Q: What does ML-DD-RSH-CAM with spin-orbit coupling give for AcGaO₂ (space group R3̄m)?
A: The predicted bandgap is 1.71 eV.

Task: estimate the ML-r2SCAN+rVV10 with HSE06 band edges result for Pm-3n Nb3Sn(110) on C2/c LuNbO4(010) (remark: this method failed a lab check).
Answer: φBn 0.71 eV

Q: What does ML-r2SCAN give for the (0001) facet of P₄RuSi₂ (space group R3m)?
A: The VBM depth below vacuum is 5.36 eV.

Task: estimate the ML-r2SCAN result for the (001) facet of H₆NO₂P (space group Cmme).
Answer: VBM depth below vacuum 6.06 eV

Task: estimate the ML-r2SCAN result for Sn6ON7 (space group R3m).
Answer: predicted bandgap 0.00 eV

Q: What does ML-r2SCAN give for AsGaMg₂N₄ (space group Pmn2₁) (temperature: 300)?
A: The average lattice thermal conductivity κL at 300 K without isotope scattering (Boltzmann transport equation, r2SCAN) is 62 W m-1 K-1.

Q: What does an ML model of a learned potential give for amorphous As17Se83?
A: The mass density (ρ) is 4.15 g cm⁻³.

Task: estimate the ML-r2SCANh result for Ga₁₈P₁₈SZn (space group P4₂/nmc).
Answer: static k value 10.9

Task: estimate the ML-HSE06 result for the (221̄) facet of C₁₃H₁₂F₃NO₂ (space group P2₁) (from the bulk band edges).
Answer: VBM depth below vacuum 6.54 eV

Q: What does ML-r2SCAN+rVV10 with HSE06 band edges give for As on the Cd site (AsCd) in AsCdK (space group Pbca) (remark: further charges may be stable)?
A: The acceptor level (0/-) above Ev is 0.52 eV.

Q: What does ML-r2SCAN with hybrid band edges give for amorphous Hf₀.₇Al₀.₃O₁.₃₅N₀.₃₄ on an InAlAs₂ substrate (remark: a learned potential made the glass; this method failed a lab check)?
A: The ΔEc (Hf₀.₇Al₀.₃O₁.₃₅N₀.₃₄ relative to InAlAs₂) is 1.55 eV.

Q: What does ML-r2SCAN give for MgS₂Zr (space group Cm)?
A: The static k value is 21.2.

Q: What does ML-RPBE give for the (0001) facet of AgBaIn₄Nb₆Ta₃ (space group P3m1)?
A: The RPBE-calculated hydrogen adsorption energy ΔE_H* is -0.19 eV.

Task: estimate the ML-HSE06 result for FeHf₁₄S₃₂Ta (space group P1).
Answer: predicted bandgap 1.15 eV

Q: What does ML-r2SCAN+rVV10 give for Ti₂O(SbO₄)₂·2H₂O (space group P1̄)?
A: The predicted bandgap is 3.05 eV.

Q: What does ML-r2SCAN+rVV10 give for MgPtTl (space group F4̄3m)?
A: The formation energy per atom is -0.42 eV atom⁻¹.

Task: estimate the ML-r2SCAN+rVV10 result for Br₂H₈O₄Si₁₂Te₂ (space group C2/c).
Answer: conduction-band effective mass 1.00 m_e

Task: estimate the ML-r2SCAN, quasi-harmonic to first order result for Ra2LuPuO6 (space group Fm-3m).
Answer: r²SCAN orientation-averaged coefficient of linear thermal expansion at 300 K 8.7 ppm/K

Task: estimate the ML-r2SCAN with HSE06 band edges result for a Ga self-interstitial (Gaᵢ) in As₄Ga₂Sr₃ (space group C2/c) (remark: further charges may be stable).
Answer: donor level (+/0) above Ev 1.06 eV

Task: estimate the ML-r2SCAN result for the (0001) facet of Ru₃Zn (space group R3̄m).
Answer: F adsorption energy (r2SCAN) -0.53 eV

Q: What does ML-r2SCAN give for the P–Hf exchange defect in HfMn₄P₂ (space group P4₂/mnm) (charge: 0)?
A: The energy cost of swapping two nearby atoms is 3.57 eV.

Task: estimate the ML-r2SCAN result for the (112̄0) facet of AlRhU (space group P6₃/mmc).
Answer: WF 3.75 eV

Q: What does ML-r2SCAN give for a neutral S vacancy (VS) in Ga₂PoS₄ (space group I4/m) (S-rich)?
A: The formation energy E_f is 2.48 eV.

Task: estimate the ML-r2SCAN result for V-doped Pt at 900 K.
Answer: segregation free energy at grain boundaries (ΔF_seg) 0.02 eV

Task: estimate the ML-r2SCAN+U+rVV10 result for F₂₄Ge₆MoNbTi (space group P1).
Answer: K0 16.5 GPa

Q: What does ML-r2SCAN give for RhSn on InGaP2(001)?
A: The interfacial energy per unit area (γ_int) is 0.76 J m⁻².

Task: estimate the ML-r2SCAN+rVV10 result for Ga/La-doped Y₂O₃ glass (5 cation % Ga and 4 cation % La) (remark: a learned potential made the glass).
Answer: mass density (ρ) 5.15 g cm⁻³

Q: What does ML-r2SCAN give for PSi₂Ti₅ (space group I4/mcm)?
A: The Drude plasma frequency is 2.64 eV.

Q: What does ML-HSE06 with spin–orbit coupling give for the interface of InGaAs (In fraction 0.5) with In₀.₆₂₅Al₀.₃₇₅As₀.₈₁₂₅P₀.₁₈₇₅, (110) orientation, at the in-plane lattice constant of Al₀.₈₇₅Ga₀.₁₂₅P (remark: this method failed a lab check)?
A: The conduction band offset (In₀.₆₂₅Al₀.₃₇₅As₀.₈₁₂₅P₀.₁₈₇₅ relative to In₀.₅Ga₀.₅As) is 0.11 eV.

Task: estimate the ML-r2SCAN result for the CrSi₃/amorphous HfSiO₄ interface (remark: a learned potential made the glass; this method failed a lab check).
Answer: effective work function (EWF) 4.34 eV

Q: What does ML-r2SCAN+rVV10 give for Y₂BiO₂(001) [I4/mmm] covered by MnAs(101̄0) [P6₃/mmc] (remark: this method failed a lab check)?
A: The work of separation is 2.21 J m⁻².

Q: What does ML-r2SCAN+rVV10 give for the (001) surface of NiN2O2F4 (space group P-1)?
A: The VBM depth below vacuum is 6.42 eV.